crystal, symmetry, method, total (electronic + ionic) dielectric constant
GePb2SeNO, R-3m, ML-r2SCAN meta-GGA, 44.4
Cs6ZnGe4As8, Cmc21, ML-HSEsol, 10.4
NaGaO2, Pna21, ML-HSE06 hybrid DFT, 6.16
Mg2CdCl6, C2/m, ML-r²SCAN and r²SCAN+rVV10, 5.96
Mg3In2Se6, C2/m, ML-r²SCAN and r²SCAN+rVV10, 23.0
K2Rb2RuPtN4, R-3c, ML-r2SCAN meta-GGA, 10.9
Sr3Ta6Si4O26, P-62m, ML-r2SCAN meta-GGA, 46.4
strontium metaniobate (SrNb2O6), P42/n, "ML-r²SCAN+U, with HSE06's ε∞", 40.7
BaMg2Se3, Immm, ML-r2SCAN meta-GGA, 16.4
C15H9BF2O3, P-1, ML-r²SCAN+rVV10 and HSE06, 3.94
Li4NiSbO6, C2, ML-r²SCAN+U and HSE06, 13.3
La2InAlTa2O10, C2/c, ML-r2SCAN meta-GGA, 34.6
LuRhO3, Pnma, ML-r2SCAN meta-GGA, 17.9
YTi2Cd4O14, C2/c, ML-r²SCAN and HSE06, 14.8
RbMn2VSe4, Ama2, ML-r²SCAN and r²SCAN+rVV10, 10.4
Cu8Ge7SiO8N8, Cm, ML-r2SCAN meta-GGA, 8.2
RbFe(SeO3)(SeO4), R-3m, ML-r²SCAN+U and HSE06, 8.3
LaCuMnO4(O2), P1, ML-r²SCAN+U and HSE06, 15.1
(UO2)2(C2O4)(OAg)2·2H2O, P-1, ML-r²SCAN and r²SCAN+rVV10, 8.0
magnesium orthostannate (Mg2SnO4), Imma, ML-r2SCAN meta-GGA, 8.2
YSbSe3, P21/m, ML-r²SCAN and r²SCAN+rVV10, 19.5
1:2 ordered perovskite barium zinc tantalate, -, ML-r2SCAN meta-GGA, 37.9
BeSi3BP3, P-1, ML-r2SCAN meta-GGA, 11.5
RaSc2F8, C2/m, ML-r2SCAN meta-GGA, 12.2